Estimated by a model fitted to DFT

## C (Fd-3m), Ru hopping via vacancies, diamond-cubic, on C's site, paired with a vacancy of C, charge -2
estimated r2SCAN results
migration enthalpy: 7.75 eV

## SnO, interstitially diffusing Fe [0], tetragonal
surrogate HSE06 results
activation energy for migration: 0.64 eV

## bixbyite In2O3, Hf atom occupying an In site paired with I substituting for O
surrogate HSE06 results
binding energy (positive if they attract) (Hf_In(+1) + I_O(+3) → Hf_In–I_O(+4)): -1.01 eV

## rhombohedral LaAlO3 (R-3c), complex of a vacancy on the O sublattice and a single Zr atom replacing Al at nearest-neighbour separation
ML-estimated HSE06 results
remark: shallow levels aren't counted
transition level above valence band (+3/+2): 3.28 eV

## baddeleyite (ZrO2), Ga on Zr's site next to Se on O's site
ML-predicted HSE06 results
stabilization energy of the pair in Ga_Zr(+1) + Se_O(+4) → Ga_Zr–Se_O(+5): 2.46 eV

## ZnTe (F-43m), Ta_Zn substitutional defect directly beside the P_Te substitutional defect
ML-HSE06 results
binding energy of the 0 complex: 0.62 eV

## 4H-SiC (P63mc), single Ca atom replacing Si adjacent to P at a site normally held by C
surrogate HSE06 results
charge-conserving binding energy for Ca_Si(+1) + P_C(+1) → Ca_Si–P_C(+2): 0.12 eV

## 2H-MoS2, nearest-neighbour pair of substitutional P on the S site and the La_Mo substitutional defect
estimated HSE06 results
binding energy in the neutral charge state: 1.1 eV

## TiSi2 (Fddd), Mg_Ti + V_Ti complex, C54
estimated r2SCAN results
migration enthalpy: 3.79 eV

## monoclinic HfO2 (P21/c), complex of a F_O substitution and a K_i interstitial
ML-estimated HSE06 results
remark: shallow levels aren't counted
+2/0 charge-state transition energy above the VBM: 5.09 eV

## InGaZnO4 (P2/m), nearest-neighbor pair of a Ti_Zn substitution and Ag in place of one In atom, an ordered alloy
ML-estimated HSE06 results
binding energy (positive if they attract) (between neutral defects): 5.16 eV

## zinc-blende GaSb, complex of Zn in place of one Ga atom and a Mn_i interstitial
estimated HSE06 results
binding energy of the +1 complex: 0.66 eV

## SiO2, H(i) carrying total charge -1, α-quartz
ML-HSE06 results
rate-limiting migration barrier: 0.72 eV

## HfZrO4 (Pc), Li on Hf's site next to Lu on Zr's site, an ordered alloy
estimated HSE06 results
binding energy of the pair in charge state -4: -0.34 eV

## α-quartz GeO2, first-neighbour pair formed by a single As atom replacing Ge and a single Ga atom replacing Ge
estimated HSE06 results
binding energy (positive if they attract) (between neutral defects): 4.87 eV

## beta-Si3N4 (P63/m), first-neighbour pair formed by the Si monovacancy and an extra Li atom between lattice sites
ML-estimated HSE06 results
remark: shallow levels aren't counted
0/-1 charge-state transition energy above the VBM: 0.83 eV